# Neural-network predictions for materials that may not exist

[ML-r2SCAN meta-GGA] Cd3Sr on a-HfO2 (remark: a learned potential made the glass; this method failed a lab check): effective work function (EWF) = 3.32 eV
[ML-r2SCAN meta-GGA] crystalline W3TaC4 on a-HfO2 (remark: a learned potential made the glass; this method failed a lab check): effective work function (EWF) = 4.09 eV
[ML-r2SCAN meta-GGA] W3Hf on a-HfSiO4 (remark: a learned potential made the glass; this method failed a lab check): effective work function (EWF) = 4.05 eV
[ML-r2SCAN meta-GGA] crystalline Hf3W on amorphous HfO2 (remark: a learned potential made the glass; this method failed a lab check): effective work function (EWF) = 3.56 eV